Surrogate-model predictions

Ga in place of one Ca atom next to interstitial F in CaF2 [Fm-3m] was studied in ML-predicted HSE06, where its binding energy (positive if they attract) (Ga_Ca(+1) + F_i(0) → Ga_Ca–F_i(+1)) equals 0.21 eV.

Within estimated HSE06, interstitial N with an interstitial Co atom as its nearest neighbour in monoclinic HfO2 [P21/c] is found to have a binding energy (positive if they attract) (Co_i(+1) + N_i(-1) → Co_i–N_i(0)) of 0.92 eV.